A machine-learned model estimated all of the following values to approximate the stated functional; they are not calculations or measurements. Some random noise has been added.

Next is interstitial Na next to interstitial Ta in diamond cubic Si (Fd-3m), where ML-hybrid DFT (HSE06) puts the binding energy (positive if they attract) (between neutral defects) at 0.9 eV.
We consider a single chlorine interstitial held at a dopant-vacancy complex of composition Ge2V in diamond cubic Si (Fd-3m) (remark: all defects neutral), for which the ML-hybrid DFT (HSE06) interstitial trapping energy is 3.72 eV.
For reference, the ML-hybrid DFT (HSE06) interstitial binding energy (relative to the existing neutral cluster and a distant neutral interstitial, positive if bound) for the vacancy-centred Sb2V cluster in diamond-cubic Ge (Fd-3m) after capturing an interstitial manganese atom is 2.90 eV.
For S on Ge's site next to interstitial Na in zinc-blende SiGe (F-43m, an ordered alloy), the binding energy (positive if bound) for neutral pair from neutral constituents expected from ML-hybrid DFT (HSE06) is 0.28 eV.
Modelling a vacancy decorated with one P on adjacent substitutional sites in α-Ge after capturing one tungsten atom in an interstitial position (remark: all defects neutral) with ML-hybrid DFT (HSE06), one finds that the binding energy of the added interstitial is about 3.79 eV.
For the nitrogen interstitial added to a cluster of three Zn substituted next to a vacancy in diamond cubic Si (Fd-3m, cubic) (remark: all defects neutral), we find the ML-hybrid DFT (HSE06) interstitial-to-cluster binding energy to be 3.0 eV.
[ML-hybrid DFT (HSE06)] The capture energy (drop in energy on adding one neutral interstitial to the neutral cluster) for an interstitial gold atom trapped by a cluster of one Si substituted next to a vacancy in diamond-cubic Ge (Fd3̄m) is 5.5 eV.
At the ML-hybrid DFT (HSE06) level, the association energy for neutral defects (isolated defects minus complex) for a beryllium–nitrogen defect pair (Be$_{Ge}$–N$_{Ge}$) in germanium (Ge) is about 1.37 eV.
For the Ba_Ge–Zr_Ge complex in diamond-cubic germanium, the pairing energy (positive if bound) for neutral defects expected from ML-hybrid DFT (HSE06) is 2.4 eV.
Within ML-hybrid DFT (HSE06), the binding energy of the complex for neutral defects (isolated defects minus complex) for H on Si's site next to Hf on Ge's site in zinc-blende SiGe (F-43m, an ordered alloy) comes to 1.9 eV.
The ML-hybrid DFT (HSE06) functional places the interstitial-to-cluster binding energy for one chromium atom in an interstitial position attached to the Al2V complex in Ge (remark: all defects neutral) at 2.7 eV.
Within ML-hybrid DFT (HSE06), the complex binding energy for neutral defects (energy released on pairing) for a complex of Pd at an interstitial site and Ag incorporated on the Ge sublattice (Pd_i–Ag_Ge) in zinc-blende GeSi (ordered alloy) comes to 1.1 eV.
Evaluating the complex binding energy (energy released on pairing) for neutral defects for As on Si's site next to interstitial W in diamond cubic Si (Fd-3m) with ML-hybrid DFT (HSE06) gives 0.40 eV.
With ML-hybrid DFT (HSE06), the incremental interstitial binding energy for the Hf_i defect held at a vacant site bordered by three Ga in substitutional positions in diamond-cubic Ge (Fd-3m) (remark: all defects neutral) is about 2.9 eV.
Estimated binding energy Eb (neutral pair from neutral constituents, positive means attraction) for the Pt_Si-Sc_Si complex in zinc-blende SiGe (F-43m, an ordered alloy) (ML-hybrid DFT (HSE06)): 0.85 eV.
System: a Hf_i-Pd_Ge pair in Ge; functional: ML-hybrid DFT (HSE06); E_bind (positive means attraction) for neutral defects: 1.91 eV.
